Estimates for ideal, clean interfaces

{"compound": "Pnma PdSi(011) on Cmc21 Zn2PN3(100)", "method": "ML-estimated r2SCAN+rVV10", "remark": "this method failed a lab check: work of separation", "interfacial work of separation [J/m²]": 1.78}